Estimated by a model fitted to DFT

When a single Y atom replacing Hf paired with substitutional In on the Hf site at nearest-neighbour distance in monoclinic HfO2 is calculated with ML-HSE06 (remark: shallow levels aren't counted), the transition level below conduction band (+1/0) is 5.41 eV.